Machine-learning estimates, not calculations

ML-HSE06 gives the $\mathrm{Pd_{Si}}$–$\mathrm{Al_{Si}}$ pair in elemental silicon a binding energy for $\mathrm{Al_{Si}}$ (q = -1) + $\mathrm{Pd_{Si}}$ (q = +2) ⇌ ($\mathrm{Al_{Si}}$–$\mathrm{Pd_{Si}}$) (q = +1) (positive = bound) of 1.25 eV. ML-estimated HSE06 gives the $\mathrm{H_{i}}$–$\mathrm{W_{Al}}$ pair in α-aluminium oxide (R$\bar{3}$c, no. 167) a binding energy for neutral pair from neutral constituents (positive = bound) of 2.56 eV. ML-HSE06 gives Cl on O's site next to Re on Cu's site in Cu2O (Pn-3m) a binding energy for E$_{F}$ at the CBM (positive = bound) of 0.55 eV. ML-HSE06 predicts that Mo on Ga's site next to a vacancy of Ga in β-Ga2O3 (C2/m) (remark: shallow levels aren't counted) has a (0/-) CTL above the VBM of 2.72 eV.